Surrogate-model predictions for materials that may not exist (not first-principles results)

crystal & space group & functional & result \\
\hline
monoclinic CuPd2Cl3 & Pm & ML-PBEsol+U & largest longitudinal d 6.4 pC/N \\
La3Au4Ge4 & Immm & ML-r2SCAN & transverse sound speed 2.07 km/s \\